Machine-learning estimates, not calculations

Calculations on Hf occupying one Al site immediately neighbouring the La-on-Al substitution in wurtzite AlN with ML-HSE06 yield a binding energy (positive if they attract) (Hf_Al(0) + La_Al(0) → Hf_Al–La_Al(0)) of 0.38 eV. Calculations on a nearest-neighbor pair of Si replacing a Sn atom and Mg replacing a Sn atom in rutile SnO2 with surrogate HSE06 yield a binding energy (attraction positive) for Mg_Sn(-2) + Si_Sn(0) → Mg_Sn–Si_Sn(-2) of 0.27 eV. Calculations on the 1NN complex of a single Fe interstitial with the Hf-on-Zr substitution in monoclinic ZrO2 with ML-predicted HSE06 yield a binding energy of the 0 complex of 0.04 eV. Calculations on the Y_Ga-Co_i pair in In0.5Ga0.5As, with In and Ga in alternate (001) planes (the real alloy is mostly random) with ML-predicted HSE06 yield a fixed-charge binding energy for Y_Ga(0) + Co_i(+2) → Y_Ga–Co_i(+2) of 0.12 eV. Calculations on In on C's site next to vanadium (V, which isn't a vacancy) on Si's site in 4H-SiC (P63mc) with ML-predicted HSE yield a binding energy (positive if they attract) (In_C(+1) + vanadium_Si(+1) → In_C–vanadium_Si(+2)) of 1.06 eV. With ML-HSE06, we obtain for the Li_Zn-Cr_i pair in wurtzite ZnO a stabilization energy of the pair in Li_Zn(-1) + Cr_i(+2) → Li_Zn–Cr_i(+1) of 1.78 eV. With estimated HSE06, we obtain for Se on the O site next to an O interstitial in m-HfO2 an energy lowering upon pairing, Se_O(+4) + O_i(0) → Se_O–O_i(+4) of 3.14 eV. With ML-predicted hybrid DFT (HSE06), we obtain for S on Si's site next to interstitial vanadium (V, which isn't a vacancy) in diamond cubic Si (Fd-3m) an E_bind (isolated defects minus complex) for S_Si^0 + vanadium_i^+ → (S_Si-vanadium_i)^+ of 1.6 eV. Calculations on a complex of B at a Ga site and a Ni atom at an interstitial site in zinc-blende GaP with estimated HSE06 yield a binding energy in the neutral charge state of 0.27 eV. Calculations on the Si monovacancy next to substitutional Be on the Si site in β-Si3N4 with ML-estimated HSE06 yield a binding energy (positive if they attract) (Be_Si(-2) + v_Si(-1) → Be_Si–v_Si(-3)) of -0.3 eV. With ML-predicted HSE06, we obtain for a V_O vacancy beside Sn on the Si site in alpha-quartz SiO2 (P3221) a complex binding energy for total charge 0 of 1.89 eV. With ML-predicted HSE06, we obtain for the V_O-Fe_i complex in cubic Y2O3 (Ia-3) a binding energy (positive if they attract) (v_O(+1) + Fe_i(0) → v_O–Fe_i(+1)) of 0.69 eV. With estimated HSE06, we obtain for Ge substituting for Hf immediately neighbouring Si substituting for Hf in Hf0.5Zr0.5O2 in hafnia's polar orthorhombic form, with Hf and Zr in alternate (001) planes a binding energy (positive if they attract) (Ge_Hf(-2) + Si_Hf(0) → Ge_Hf–Si_Hf(-2)) of 0.69 eV. With surrogate HSE06, we obtain for a complex of nickel substituting for indium and a Zr_In substitution in bixbyite In2O3 a binding energy of the complex formed via Ni_In(0) + Zr_In(+1) → Ni_In–Zr_In(+1) of 0.08 eV. Calculations on the Si_C-Sn_C pair in diamond (C) with ML-HSE06 yield a binding energy with pair and constituents neutral of -3.18 eV. Calculations on Hf on Ga's site next to interstitial Mn in beta-Ga2O3 (C2/m) with ML-HSE06 yield a pair binding energy (Hf_Ga(+1) + Mn_i(+2) → Hf_Ga–Mn_i(+3)) of -0.89 eV. With ML-predicted HSE06, we obtain for the Nb_Ca-N_i pair in fluorite CaF2 a fixed-charge binding energy (q = -1) of 0.86 eV. With surrogate HSE06, we obtain for an empty W lattice site and substitutional S on the W site on neighbouring sites in 2H-WS2 (P63/mmc) a binding energy for all-neutral constituents of 0.82 eV. Calculations on substitutional Li on the Al sublattice paired with an extra, interstitial Fe atom in alpha-Al2O3 with estimated HSE06 yield a pair binding energy (Li_Al(-2) + Fe_i(+2) → Li_Al–Fe_i(0)) of 2.62 eV. With ML-HSE06, we obtain for the nearest-neighbour pair of the Ga vacancy and P at a site normally held by Ga in zinc-blende GaSb a fixed-charge binding energy for P_Ga(+2) + v_Ga(-3) → P_Ga–v_Ga(-1) of 1.34 eV. With estimated HSE06, we obtain for the nearest-neighbour configuration of a single C atom replacing N and interstitial F in wurtzite GaN (P63mc) a binding energy for E_F pinned at the conduction band's bottom of -0.46 eV. Calculations on substitutional Zr on the Al site adjacent to one Sc atom in place of a host Al atom in zinc-blende AlAs with ML-predicted HSE06 yield a pair binding energy for a Fermi level at the conduction band's bottom of 0.13 eV. Calculations on substitutional Mg on the Zn sublattice paired with an O atom at an interstitial site in crystalline InGaZnO4, with Ga and Zn ordered in rows with surrogate HSE06 yield a binding energy (positive if they attract) (between neutral defects) of 0.16 eV. With ML-estimated HSE06, we obtain for N on Ge's site next to interstitial vanadium (V, which isn't a vacancy) in diamond-cubic Ge (Fd-3m) a pair binding energy for ($\mathrm{N_{Ge}}$–$\mathrm{vanadium_{i}}$) (q = +1) formed from $\mathrm{N_{Ge}}$ (q = 0) + $\mathrm{vanadium_{i}}$ (q = +1) (positive = bound) of 1.72 eV.